ML estimates for materials that may not exist (not simulated directly)

Compound & Method & Remark & n-type barrier height [eV] \\
\hline
P63/mmc Ti2InN(10-10) on Cmcm SnSe(010) & ML-r2SCAN+rVV10 with HSE06 band edges & this method failed a lab check & -0.06 \\
Pm-3m YMg(110) on Cc BiScO3(010) & ML-r2SCAN+rVV10 with HSE06 band edges & this method failed a lab check & 0.47 \\
Pm-3n Mo3Ge(111) on P21/c La2SiO5(010) & ML-r2SCAN+rVV10 with HSE06 band edges & this method failed a lab check & 2.06 \\
Al(110)/Sr2Ge(001) & ML-r2SCAN+rVV10 with HSE06 band edges & this method failed a lab check & 0.42 \\
CrB(010)/triclinic HfZrO4(001) [baddeleyite (001)], coincidence cell 2 & ML-r2SCAN+rVV10 with HSE06 band edges & this method failed a lab check & 1.59 \\
Nb3Te(111)/V2O5(001) & ML-r2SCAN+rVV10 with HSE06 band edges & this method failed a lab check & 0.21 \\
Al(100)/Sr3As4(010) & ML-r2SCAN+rVV10 with HSE06 band edges & this method failed a lab check & 0.45 \\
ZrGe(110)/SiC(110) (F-43m) & ML-r2SCAN+rVV10 with HSE06 band edges & this method failed a lab check & 0.54 \\
ThN(100)/Li3P(0001) & ML-r2SCAN+rVV10 with HSE06 band edges & this method failed a lab check & -0.36 \\
HfSiS(001)/ferroelectric orthorhombic ZrO2(100) & ML-r2SCAN+rVV10 with HSE06 band edges & this method failed a lab check & 1.72 \\
NbP(001)/trigonal Si3N4(10-10) & ML-r2SCAN+rVV10 with HSE06 band edges & this method failed a lab check & 3.86 \\
Pd3Te2(010)/Sc2Si2O7(110) & ML-r2SCAN+rVV10 with HSE06 band edges & this method failed a lab check & 2.40 \\
Ba3SnO(110)/Mg3Sb2(10-11) & ML-r2SCAN+rVV10 with HSE06 band edges & this method failed a lab check & -0.11 \\
P4/mmm CoPt(101) on Ia-3 Y2O3(110) & ML-r2SCAN+rVV10 with HSE06 band edges & this method failed a lab check & 2.29 \\
I4/mmm ZrAl3(001) on P21/m V2O5(001) & ML-r2SCAN+rVV10 with HSE06 band edges & this method failed a lab check & 0.21 \\
P63/mmc AuSn(10-11) on R-3m B(10-11) & ML-r2SCAN+rVV10 with HSE06 band edges & this method failed a lab check & 1.70 \\
AlB2(0001)/SrO(100) & ML-r2SCAN+rVV10 with HSE06 band edges & this method failed a lab check & 2.92 \\
hexagonal La(0001)/LiCl(100), coincidence cell 2 & ML-r2SCAN+rVV10 with HSE06 band edges & this method failed a lab check & 2.49 \\
tetragonal NbGe2(001)/CaSO4(010) & ML-r2SCAN+rVV10 with HSE06 band edges & this method failed a lab check & 3.35 \\
Ni(111)/BeS(100) & ML-r2SCAN+rVV10 with HSE06 band edges & this method failed a lab check & 1.98 \\
ThNi2(10-11)/ZnO(10-10) & ML-r2SCAN+rVV10 with HSE06 band edges & this method failed a lab check & -0.20 \\
Gd2BiO2(103)/MgSe2(100) & ML-r2SCAN+rVV10 with HSE06 band edges & this method failed a lab check; 4f levels left out & 1.40 \\
CuAl(10-1)/BaI2(001) & ML-r2SCAN+rVV10 with HSE06 band edges & this method failed a lab check & 1.40 \\
LaMg3(100)/CaH2(100) & ML-r2SCAN+rVV10 with HSE06 band edges & this method failed a lab check & 1.04 \\
P6/mmm LaCu2(10-10) on R-3m Bi2Te3(0001) & ML-r2SCAN+rVV10 with HSE06 band edges & this method failed a lab check & -0.58 \\
TiRe(110)/Si3Ge(210) [diamond structure (310)] & ML-r2SCAN+rVV10 with HSE06 band edges & this method failed a lab check & 0.37 \\
TiAl3(101)/PbTi3O7(001) & ML-r2SCAN+rVV10 with HSE06 band edges & this method failed a lab check & 0.56 \\
P63/mmc Re(0001) on Pa-3 MgTe2(100) & ML-r2SCAN+rVV10 with HSE06 band edges & this method failed a lab check & 1.09 \\
Fm-3m ThP(100) on C2/c SrSiO3(11-1) & ML-r2SCAN+rVV10 with HSE06 band edges & this method failed a lab check & 1.03 \\
V3B4(001)/Rb2P3(011) & ML-r2SCAN+rVV10 with HSE06 band edges & this method failed a lab check & 0.59 \\
CoPt(101)/Pb2ZrTiO6(110) [perovskite (100)] & ML-r2SCAN+rVV10 with HSE06 band edges & this method failed a lab check & 1.16 \\
Ti3Al(10-10)/Mg2NF(001) & ML-r2SCAN+rVV10 with HSE06 band edges & this method failed a lab check & 0.90 \\